LaAg5Te4Au6 [P6/mmm] was studied in ML-r2SCAN, where its Drude plasma energy ħΩ_p equals 2.24 eV. Within ML-r2SCAN, V3AlPd2 [P4/mmm, tetragonal] is found to have a Drude plasma energy ħΩ_p of 3.31 eV. Within ML-r2SCAN, Mn4Al4Zn9Ga3Si12 [P3m1, trigonal] is found to have a Drude plasma energy ħΩ_p of 2.78 eV. Within ML-r2SCAN, ThAg5In7 [Fmmm] is found to have a Drude plasma energy ħΩ_p of 4.37 eV. Sc4Mo3Rh [Pmmm, orthorhombic] was studied in ML-r2SCAN, where its Drude plasma energy ħΩ_p equals 4.73 eV. Within ML-r2SCAN, Hf3CuGa3 [C2/m] is found to have a Drude plasma energy ħΩ_p of 2.93 eV. Sr3YNi2O9 [P-3m1] was studied in ML-r2SCAN+U, where its Drude plasma energy ħΩ_p equals 1.91 eV. Within ML-r2SCAN, SiPtCu2 [C2/m, monoclinic] is found to have a Drude plasma energy ħΩ_p of 5.59 eV. Within ML-r2SCAN, V5MoFe4 [R3m, rhombohedral] is found to have a Drude plasma energy ħΩ_p of 3.59 eV. Ga2Al7 [P-3m1, trigonal] was studied in ML-r2SCAN, where its Drude plasma energy ħΩ_p equals 9.91 eV. NiTi2Sn4 [I4/mmm, tetragonal] was studied in ML-r2SCAN, where its Drude plasma energy ħΩ_p equals 2.93 eV. Within ML-r2SCAN, Ba3Al9Co2NiSn18 [P63/mmc, hexagonal] is found to have a Drude plasma energy ħΩ_p of 2.57 eV. Al3InGa2C2 [C2, monoclinic] was studied in ML-r2SCAN, where its Drude plasma energy ħΩ_p equals 4.27 eV. Within ML-r2SCAN, ZrTi2Ir3 [P4/mmm, tetragonal] is found to have a Drude plasma energy ħΩ_p of 4.24 eV. Hf10Mn4Si3C9 [P3, trigonal] was studied in ML-r2SCAN, where its Drude plasma energy ħΩ_p equals 1.85 eV. Zr4PdPt [P4/mmm, tetragonal] was studied in ML-r2SCAN, where its Drude plasma energy ħΩ_p equals 4.11 eV. Within ML-r2SCAN, Cu3Ni3Ag4Au8 [Pm, monoclinic] is found to have a Drude plasma energy ħΩ_p of 5.17 eV. La6Ag2Au [P-3m1] was studied in ML-r2SCAN, where its Drude plasma energy ħΩ_p equals 2.93 eV. Within ML-r2SCAN, La5InAg4 [P4/mmm, tetragonal] is found to have a Drude plasma energy ħΩ_p of 3.66 eV. FeBe2Al4 [Cmcm, orthorhombic] was studied in ML-r2SCAN, where its Drude plasma energy ħΩ_p equals 3.14 eV. Within ML-r2SCAN, V12IrGe3 [Pmmm, orthorhombic] is found to have a Drude plasma energy ħΩ_p of 2.29 eV. Within ML-r2SCAN, Mo3FeB3 [Pm-3m, cubic] is found to have a Drude plasma energy ħΩ_p of 3.60 eV. Within ML-r2SCAN, HfTiPd4Zn2 [P4/mmm, tetragonal] is found to have a Drude plasma energy ħΩ_p of 4.54 eV. Within ML-r2SCAN, NpGe6Mo2Au6 [R3m] is found to have a Drude plasma energy ħΩ_p of 2.24 eV. Y2Al3RuRh6 [I-42d] was studied in ML-r2SCAN, where its Drude plasma energy ħΩ_p equals 2.73 eV. Within ML-r2SCAN+rVV10, Bi13As2 [C2/m, monoclinic] is found to have a Drude plasma energy ħΩ_p of 3.13 eV. Within ML-r2SCAN, Zr4SiSb7 [Pm] is found to have a Drude plasma energy ħΩ_p of 2.42 eV. Mg3Au [P63/mmc, hexagonal] was studied in ML-r2SCAN, where its Drude plasma energy ħΩ_p equals 6.12 eV. Within ML-r2SCAN, Sc2Cr4Si5 [Ibam, orthorhombic] is found to have a Drude plasma energy ħΩ_p of 1.42 eV. Within ML-r2SCAN, BaAu11Ga [P41212, tetragonal] is found to have a Drude plasma energy ħΩ_p of 4.21 eV. Ba2CuPt4In3 [P1, triclinic] was studied in ML-r2SCAN, where its Drude plasma energy ħΩ_p equals 3.65 eV. Sc6Sb4Pd30Pt5 [R-3m] was studied in ML-r2SCAN, where its Drude plasma energy ħΩ_p equals 2.67 eV.